Machine-learning estimates, not calculations

compound & symmetry & system & method & result \\
\hline
alpha-alumina & R-3c, No. 167 & Li(i)-Zn(Al) pair & ML-HSE06 hybrid DFT & association energy ((Zn(Al)–Li(i))¹⁺ from Zn(Al)⁰ + Li(i)¹⁺, positive means attraction) 0.29 eV \\
wurtzite ZnO & - & defect pair of B at the Zn position and Ti at the Zn position & surrogate HSE06 hybrid DFT & association energy ((B(Zn)–Ti(Zn))²⁺ from B(Zn)¹⁺ + Ti(Zn)¹⁺, positive means attraction) -0.32 eV \\
monoclinic hafnium oxide & - & O(i)-Cu(i) pair & ML-estimated HSE06 hybrid DFT & association energy ((Cu(i)–O(i))²⁺ from Cu(i)²⁺ + O(i)⁰, positive means attraction) 0.26 eV \\
IGZO & P2/m, No. 10 & Ti(Zn)-Lu(In) pair, an ordered alloy & surrogate HSE06 hybrid DFT & association energy ((Lu(In)–Ti(Zn))²⁺ from Lu(In)⁰ + Ti(Zn)²⁺, positive means attraction) 0.11 eV \\
β-Ga2O3 & C2/m & Mo on Ga's site next to interstitial F & surrogate HSE06 hybrid DFT & association energy ((Mo(Ga)–F(i))⁰ from Mo(Ga)¹⁺ + F(i)¹⁻, positive means attraction) 0.76 eV \\
monoclinic zirconia & P21/c, No. 14 & In(Zr)-As(O) pair & estimated HSE06 hybrid DFT & association energy ((As(O)–In(Zr))⁰ from As(O)¹⁺ + In(Zr)¹⁻, positive means attraction) 0.71 eV \\
wurtzite aluminum nitride & - & H(i)-Ga(Al) pair & ML-HSE06 hybrid DFT & association energy ((Ga(Al)–H(i))¹⁻ from Ga(Al)⁰ + H(i)¹⁻, positive means attraction) 0.06 eV \\
cubic indium oxide & - & K(In)-B(In) pair & ML-estimated HSE06 hybrid DFT & association energy (Fermi energy at mid-gap, positive means attraction) 0.93 eV \\
4H-silicon carbide & - & pair made of an interstitial vanadium atom and a substitutional Sc impurity at the Si site & estimated HSE06 hybrid DFT & association energy (neutral defects, positive means attraction) 3.01 eV \\
c-silicon & - & F(i)-I(Si) pair & estimated HSE06 hybrid DFT & association energy ((I(Si)–F(i))⁰ from I(Si)¹⁺ + F(i)¹⁻, positive means attraction) 1.26 eV \\
wurtzite GaN & P63mc & Nb on Ga's site next to interstitial F & estimated HSE06 hybrid DFT & association energy ((Nb(Ga)–F(i))¹⁺ from Nb(Ga)²⁺ + F(i)¹⁻, positive means attraction) 1.36 eV \\
2H-molybdenum disulfide & - & Nb(Mo)-Mg(Mo) pair & ML-HSE06 hybrid DFT & association energy ((Mg(Mo)–Nb(Mo))⁰ from Mg(Mo)⁰ + Nb(Mo)¹⁻ + h⁺, positive means attraction) 0.33 eV \\
rutile (TiO2) & - & As on O's site next to K on Ti's site & ML-HSE06 hybrid DFT & association energy ((As(O)–K(Ti))³⁻ from As(O)⁰ + K(Ti)³⁻, positive means attraction) 0.25 eV \\
Cu2O & Pn-3m & interstitial Be next to interstitial H & estimated HSE06 hybrid DFT & association energy (Fermi energy at mid-gap, positive means attraction) 1.2 eV \\
zinc-blende gallium arsenide & - & C(i)-Y(Ga) pair & ML-predicted HSE06 hybrid DFT & association energy (Fermi energy at the conduction band edge, positive means attraction) 0.36 eV \\
beta-silicon nitride & - & Li(Si)-C(N) pair & surrogate HSE06 hybrid DFT & association energy ((C(N)–Li(Si))³⁺ from C(N)¹⁺ + Li(Si)¹⁺ + h⁺, positive means attraction) 3.83 eV \\